Task: estimate the ML model of the study of a defect (r2SCAN, against HSE06's band edges) result for fluorine replacing sulfur in diholmium trisulfide (P2₁/m) (remark: further charges may be stable).
Answer: defect's formation energy in mid-gap, under the growth that favours it -0.28 eV